ML estimates for possibly hypothetical materials (not first-principles results)

Calculations on R-3m Ba2PCl(10-14) on F-43m GaAs(100), fit 2 with ML-r²SCAN+rVV10 (remark: this method failed a lab check) yield a work per unit area to separate the interface into two free surfaces of 0.99 J/m².

Calculations on P-43n Ag3PO4(110) on P42/mnm ZnF2(110) with ML-r²SCAN+rVV10 (remark: this method failed a lab check) yield a work per unit area to separate the interface into two free surfaces of 0.83 J/m².

With ML-r²SCAN+rVV10, we obtain for PbS (111) (Fm-3m) with a Se (10-10) (P3121) overlayer (remark: this method failed a lab check) a work per unit area to separate the interface into two free surfaces of 0.28 J/m².

Calculations on Ba2NF (10-14) (R-3m) with a TaN (10-10) (P-62m) overlayer with ML-r²SCAN+rVV10 (remark: this method failed a lab check) yield a work per unit area to separate the interface into two free surfaces of 2.53 J/m².

Calculations on Ag2GeO3 (011) (P212121) with an Al (111) (Fm-3m) overlayer with ML-r²SCAN+rVV10 (remark: this method failed a lab check) yield a work per unit area to separate the interface into two free surfaces of 2.46 J/m².

Calculations on InGaO3 (11-20) (P63/mmc) with a Si3N4 (10-10) (P63/m) overlayer with ML-r²SCAN+rVV10 (remark: this method failed a lab check) yield a work per unit area to separate the interface into two free surfaces of 2.52 J/m².

Calculations on TiO2 (112) (I41/amd) with a TiSi (001) (Pnma) overlayer with ML-r²SCAN+rVV10 (remark: this method failed a lab check) yield a work per unit area to separate the interface into two free surfaces of 1.50 J/m².

With ML-r²SCAN+rVV10, we obtain for Nd2O2Te (103) (I4/mmm) with a NdSe (100) (Fm-3m) overlayer (remark: this method failed a lab check) a work per unit area to separate the interface into two free surfaces of 0.98 J/m².

Calculations on TiSi2 (010) (Fddd) with a Bi2Se3 (0001) (R-3m) overlayer with ML-r²SCAN+rVV10 (remark: this method failed a lab check) yield a work per unit area to separate the interface into two free surfaces of 0.95 J/m².

Calculations on P63/mmc Zn(0001) on C2/c Y2SiO5(10-1) with ML-r²SCAN+rVV10 (remark: this method failed a lab check) yield a work per unit area to separate the interface into two free surfaces of 0.62 J/m².

With ML-r²SCAN+rVV10, we obtain for InGaSb2 (100) (P-4m2) [zincblende (110)] with a PtGe2 (010) (Pnnm) overlayer (remark: this method failed a lab check) a work per unit area to separate the interface into two free surfaces of 1.23 J/m².

Calculations on Pnma MoGe2(001) on Fm-3m Co(111) with ML-r²SCAN+rVV10 (remark: this method failed a lab check) yield a work per unit area to separate the interface into two free surfaces of 3.68 J/m².

With ML-r²SCAN+rVV10, we obtain for SrTl (110) (Pm-3m) with a BN (110) (F-43m) overlayer (remark: this method failed a lab check) a work per unit area to separate the interface into two free surfaces of 0.95 J/m².

With ML-r²SCAN+rVV10, we obtain for Fe (110) (Im-3m) with a Sc3InN (111) (Pm-3m) overlayer (remark: this method failed a lab check) a work per unit area to separate the interface into two free surfaces of 4.28 J/m².

Calculations on Ba3In2O6 (001) (I4/mmm) with a PdSe2 (001) (Pbca) overlayer with ML-r²SCAN+rVV10 (remark: this method failed a lab check) yield a work per unit area to separate the interface into two free surfaces of 0.44 J/m².

Calculations on Ni3P (110) (I-4) with a Na2S (111) (Fm-3m) overlayer with ML-r²SCAN+rVV10 (remark: this method failed a lab check) yield a work per unit area to separate the interface into two free surfaces of 0.79 J/m².

Calculations on RuAl2 (001) (Fddd) with a PrH2 (111) (Fm-3m) overlayer with ML-r²SCAN+rVV10 (remark: this method failed a lab check) yield a work per unit area to separate the interface into two free surfaces of 2.05 J/m².

Calculations on SrGeTeO6 (0001) (P312) with a FePt (100) (P4/mmm) overlayer with ML-r²SCAN+rVV10 (remark: this method failed a lab check) yield a work per unit area to separate the interface into two free surfaces of 1.09 J/m².

Calculations on TaC (100) (Fm-3m) with an Ir (111) (Fm-3m) overlayer with ML-r²SCAN+rVV10 (remark: this method failed a lab check) yield a work per unit area to separate the interface into two free surfaces of 3.80 J/m².

With ML-r²SCAN+rVV10, we obtain for ZrRu (110) (Pm-3m) with an Y2C (0001) (R-3m) overlayer, coincidence cell 3 (remark: this method failed a lab check) a work per unit area to separate the interface into two free surfaces of 2.87 J/m².

With ML-r²SCAN+rVV10, we obtain for CaF2 (110) (Fm-3m) with a ZrSiO4 (100) (I41/amd) overlayer (remark: this method failed a lab check) a work per unit area to separate the interface into two free surfaces of 1.07 J/m².

With ML-r²SCAN+rVV10, we obtain for Ba3SiO5 (112) (I4/mcm) with an Ag (110) (Fm-3m) overlayer (remark: this method failed a lab check) a work per unit area to separate the interface into two free surfaces of 0.65 J/m².

Calculations on P63/mcm Zr5Ge3(10-10) on P-3m1 CaI2(0001) with ML-r²SCAN+rVV10 (remark: this method failed a lab check) yield a work per unit area to separate the interface into two free surfaces of 0.50 J/m².

With ML-r²SCAN+rVV10, we obtain for RuAl (100) (Pm-3m) with a CdS (10-10) (P63mc) overlayer (remark: this method failed a lab check) a work per unit area to separate the interface into two free surfaces of 2.73 J/m².